Predictions of a model fitted to DFT (not calculations).

CuPd(110) on AlF3(01−12) (rhombohedral trifluoride structure); ML-r²SCAN+rVV10 with HSE06 band edges; n-type Schottky barrier 2.16 eV
Fm-3m YB12(100) on an I41/amd ThCl4(101) substrate; ML-r²SCAN+rVV10 (remark: this method failed a lab check); interface separation energy 0.53 J m-2
PbTiO3 [#99], lead-site bismuth (Bi_{Pb}); ML-DFT-HSE06 (remark: further charges may be stable); (+/0) donor level above the valence band 2.83 eV
Pm-3m YAg(111) on I41/amd In2S3(001); ML-r²SCAN+rVV10 with HSE06 band edges (remark: this method failed a lab check); n-type Schottky barrier -0.05 eV
P6/mmm CoSn(0001) on I4/mcm BaTe2(112); ML-r²SCAN+rVV10 with HSE06 band edges (remark: this method failed a lab check); n-type Schottky barrier 0.63 eV
amorphous Ga–As–Se–S (12 at.% Ga, 10 at.% As, 69 at.% Se and 9 at.% S); an ML model of a learned potential; mass density 4.12 g cm⁻³
In2GeSe2 [#157], 300 K; ML-r²SCAN+rVV10; isotopically pure lattice thermal conductivity 6.8 W/(m·K)
Bi2Mo3O12 [Pbcn]; ML-r²SCAN+U; shear elastic modulus 17.1 GPa
K3TaZnNiO6 [#1]; ML-r²SCAN+rVV10 and HSE06; low-frequency dielectric constant 11.7
LaHf4Te8 [#71]; ML-r²SCAN, quasi-harmonic to first order; average linear CTE at room temperature (r2SCAN) 11.8 10⁻⁶/K
ZnAg7Sn8 [#69]; ML-DFT-r2SCAN; shear elastic modulus 15.3 GPa
TaMoN on ZnO(10-10); ML-DFT-r2SCAN; specific interfacial energy -1.37 J m-2
CdP2 [#96], phosphorus-site arsenic (As_{P}), at the chemical potential limit most favorable to the defect; ML-r²SCAN with HSE06 band edges (remark: further charges may be stable); ΔH_f (E_F = E_VBM + E_g/2) 0.07 eV
ScCo2Al [#51], neutral cobalt vacancy defect (Vac_{Co}), μ_Co at the Co-rich limit; ML-DFT-r2SCAN; formation energy E_f 1.20 eV
SrIn2S4 [#29]; ML-r²SCAN+rVV10; predicted VBM–CBM gap 2.46 eV
InGaAs (In content 50%)/InAs heterostructure, (001) orientation, at the in-plane lattice constant of InP0.875Sb0.125; ML-HSE06 + SOC (remark: this method failed a lab check); CBO (InAs − In0.5Ga0.5As) -0.15 eV
Ba3Nb3Ge7As4 [#63]; ML-DFT-r2SCAN; predicted VBM–CBM gap 0.00 eV
Si10H14Br4CoN4 [C2/c], neutral Si vacancy, Si-rich; ML-r²SCAN+rVV10; formation energy E_f 0.45 eV
Pbcn W2C(101) contact to Ibam Ba2ZnBi2(010); ML-r²SCAN+rVV10 with HSE06 band edges (remark: this method failed a lab check); n-type Schottky barrier 0.07 eV
Cu5BaBe3Al [#99]; ML-DFT-r2SCAN; bulk modulus K 75 GPa
SrSn0.5Ge0.5O3/PbTiO3 heterostructure, (001) orientation, at the in-plane lattice constant of SrTiO3; an ML model of a dielectric-dependent hybrid + SOC (remark: this method failed a lab check); VBO (SrSn0.5Ge0.5O3 − PbTiO3) -1.57 eV
TmOF [#129], temperature: 300; ML-r²SCAN+rVV10; isotope-pure κ_ph at room temperature, averaged over directions (BTE, r2SCAN) 5.4 W/(m·K)
graphite/ML ZrS3 contact; ML-r²SCAN+rVV10 with HSE06 band edges (remark: this method failed a lab check); n-type Schottky barrier 0.16 eV
amorphous Zn0.35Ga0.33In0.22Si0.1Ox; ML-r²SCAN+rVV10 (remark: a learned potential made the glass); E-modulus 97 GPa